# ML estimates for real and hypothetical materials

With ML-DFT-r2SCAN, we obtain for hexagonal NaNO₂ in P6̄m2, #187 a mean electron effective mass of 4.0 m_e.
With ML-r2SCAN, without spin-orbit coupling, over all directions, we obtain for trigonal SrCaBe₄N₄ in P3̄m1, #164 a mean electron effective mass of 0.57 m_e.
With ML-r2SCAN+U, we obtain for Na3Cr(PO4)2 in C2/m a mean electron effective mass of 9.4 m_e.
Calculations on trigonal KSc(TeO₄)₂ in P3̄, #147 with ML-DFT-r2SCAN yield a mean electron effective mass of 0.71 m_e.
Calculations on TiGeS3Se in Cmc21 with ML-r2SCAN+rVV10 yield a mean electron effective mass of 0.90 m_e.
Calculations on triclinic Si₂Te₃ in P1, #1 with ML-DFT-r2SCAN yield a mean electron effective mass of 0.84 m_e.
Calculations on CsReBrCl3 in Ama2 with ML-r2SCAN+rVV10 yield a mean electron effective mass of 22.2 m_e.
Calculations on orthorhombic OsOICl in Imm2, #44 with ML-r2SCAN+rVV10 yield a mean electron effective mass of 0.38 m_e.
With ML-DFT-r2SCAN, we obtain for Cs3TeF8 in I-42m a mean electron effective mass of 10.5 m_e.
Calculations on cubic BeZn₇S₈ in F4̄3m, #216 with ML-DFT-r2SCAN yield a mean electron effective mass of 0.217 m_e.
Calculations on triclinic C₁₈H₂₂W₄O₆ in P1̄, #2 with ML-r2SCAN+rVV10 yield a mean electron effective mass of 6.1 m_e.
Calculations on rhombohedral Ca₂BRuO₆ in R3, #146 with ML-DFT-r2SCAN yield a mean electron effective mass of 5.6 m_e.
With ML-DFT-r2SCAN, we obtain for monoclinic ordered In₁.₇₅Al₀.₂₅O₃ in C2/c, #15 a mean electron effective mass of 0.232 m_e.
Calculations on triclinic CoPd₂ZrO₆ in P1, #1 with ML-DFT-r2SCAN yield a mean electron effective mass of 2.03 m_e.
With ML-r2SCAN+rVV10, we obtain for monoclinic RbNpCl₅ in C2/c, #15 a mean electron effective mass of 16.0 m_e.
With ML-r2SCAN+rVV10, we obtain for monoclinic Sc₃U₃Tl₈In₂Se₁₆ in P2/m, #10 a mean electron effective mass of 4.3 m_e.